Machine-learning estimates, not calculations

When As on the Ga sublattice paired with the Na interstitial at nearest-neighbour distance in InGaZnO4 (space group P2/m) (an ordered alloy) is calculated with ML-predicted HSE06, the neutral complex dissociation energy is 0.2 eV. When the C_i-Mn_i complex in wurtzite AlN is calculated with ML-HSE06, the fixed-charge binding energy (q = 0) is 2.28 eV. When Nb on Ca's site next to O on F's site in CaF2 (space group Fm-3m) is calculated with ML-HSE06, the stabilization energy of the pair in Nb_Ca(0) + O_F(-1) → Nb_Ca–O_F(-1) is 0.54 eV. We ran ML-predicted HSE06 on interstitial F next to interstitial Ni in zinc-blende GaAs and found that its neutral-state association energy is 0.72 eV.